| Formula | Symmetry | Theory | Static dielectric constant |
|---|---|---|---|
| cubic CsBaF<sub>3</sub> | No. 221 | ML-r2SCAN | 13 |
| monoclinic C<sub>5</sub>H<sub>3</sub>BrOS | No. 14 | ML-r2SCAN | 4.5 |
| trigonal Li<sub>9</sub>U<sub>3</sub>Ti<sub>2</sub>F<sub>24</sub> | No. 156 | ML-r2SCAN+U and HSE06 | 10 |
| orthorhombic La<sub>5</sub>Sm<sub>3</sub>O<sub>12</sub> | No. 24 | ML-r2SCAN | 16 |
| Sr3Al4S9 | Pnna | ML-r2SCAN0 | 9 |
| YMg3ScHg3As6 | #99 | ML-r2SCAN | 31 |
| RbKO | P4/nmm | ML-r2SCAN | 13 |
| tetragonal Al<sub>2</sub>SbAs | No. 115 | ML-HSEsol | 11 |
| Cs2Co3S4 | Ibam | ML-r2SCAN and HSE06 | 8 |
| orthorhombic Sr<sub>2</sub>Ge<sub>2</sub>As<sub>3</sub>P | No. 46 | ML-r2SCANh | 17 |
| rhombohedral BaFeBi<sub>2</sub>S<sub>4</sub>F<sub>2</sub> | No. 166 | ML-r2SCAN and r2SCAN+rVV10 | 50 |
| orthorhombic CCl<sub>3</sub>F | No. 61 | ML-r2SCAN and r2SCAN+rVV10 | 3.6 |